Surrogate-model predictions

estimated r2SCAN+rVV10 run on SrCl2(111) on a Ba3As2O8(0001) substrate finished: work of separation = 0.23 J/m²
estimated r2SCAN+rVV10 run on P4/mmm MnPd(110) on Fm-3m TiN(100) finished: work of separation = 1.79 J/m²
estimated r2SCAN+rVV10 run on LaSb(100) on a ZrPtGe(001) substrate finished: work of separation = 1.85 J/m²
estimated r2SCAN+rVV10 run on Sb(0001) coating on scheelite-structured CaWO4(001) (remark: this method failed a lab check: a work of adhesion's change between two substrates) finished: work of separation = 0.27 J/m²
estimated r2SCAN+rVV10 run on Rh2P(111) on an As2Te3(100) substrate (remark: this method failed a lab check: work of separation) finished: work of separation = 1.01 J/m²
estimated r2SCAN+rVV10 run on TaNi3(010) on a tetragonal GeO2(100) substrate (remark: this method failed a lab check: work of separation) finished: work of separation = 2.76 J/m²
estimated r2SCAN+rVV10 run on V(110) on Si-ended Mo3Si(110) (A15 structure) (remark: this method has passed no lab check, and failed one on pairs that react) finished: work of separation = 4.77 J/m²
estimated r2SCAN+rVV10 run on P63/mmc LiO(11-20) on Pm-3m SrTiO3(110) finished: work of separation = 1.71 J/m²
estimated r2SCAN+rVV10 run on HfB2(10-11) on a TaN(10-11) (P-62m) substrate finished: work of separation = 3.54 J/m²
estimated r2SCAN+rVV10 run on Tl(0001) on RuB2(210) (ruthenium diboride structure) (remark: this method has passed no lab check, and failed one on pairs that react) finished: work of separation = 1.56 J/m²
estimated r2SCAN+rVV10 run on hexagonal BN(0001) on an InAs(110) substrate finished: work of separation = 0.25 J/m²
estimated r2SCAN+rVV10 run on YGe3(010) on a Li2S(110) substrate (remark: this method failed a lab check: work of separation) finished: work of separation = 1.14 J/m²
estimated r2SCAN+rVV10 run on RuAl(110) on a Ca(110) substrate finished: work of separation = 2.17 J/m²
estimated r2SCAN+rVV10 run on CoAl(110) on B-ended ReB2(0001) (rhenium diboride structure) (remark: this method has passed no lab check, and failed one on pairs that react) finished: work of separation = 3.32 J/m²
estimated r2SCAN+rVV10 run on Lu(10-10) on a MgF2(110) substrate (remark: this method failed a lab check: work of separation) finished: work of separation = 1.1 J/m²
estimated r2SCAN+rVV10 run on C2/m Ni3Sn4(100) on I-42d CuGaSe2(101) (remark: this method failed a lab check: work of separation) finished: work of separation = 1.56 J/m²
estimated r2SCAN+rVV10 run on PrCd(110) on a ScRh3(111) substrate finished: work of separation = 3.22 J/m²
estimated r2SCAN+rVV10 run on BaMoO3(100) on a MgGeAs2(001) substrate (remark: this method failed a lab check: work of separation) finished: work of separation = 1.71 J/m²
estimated r2SCAN+rVV10 run on Ti(0001) on a K3P(10-10) substrate (remark: this method failed a lab check: work of separation) finished: work of separation = 1.05 J/m²
estimated r2SCAN+rVV10 run on Ni(110) on a Co2Si(100) substrate finished: work of separation = 5.15 J/m²
estimated r2SCAN+rVV10 run on P-62m Pt2Ge(10-10) on I4/mcm W5Si3(110) finished: work of separation = 3.83 J/m²
estimated r2SCAN+rVV10 run on I4/mcm Zr2Si(001) on Fm-3m CaF2(111) (remark: this method failed a lab check: work of separation) finished: work of separation = 0.85 J/m²
estimated r2SCAN+rVV10 run on Pt(001) coating on GeO2(110) (rutile type) (remark: this method failed a lab check: a work of adhesion's change between two substrates) finished: work of separation = 1.13 J/m²
estimated r2SCAN+rVV10 run on C2/m Ni3Sn4(001) on I4/mmm Ca4Sb2O(001) (remark: this method failed a lab check: work of separation) finished: work of separation = 1.01 J/m²